Mn3O (R32) | ML-r2SCAN, quasi-harmonic to first order | average linear CTE at 300 K (r2SCAN): 14.8 10⁻⁶/K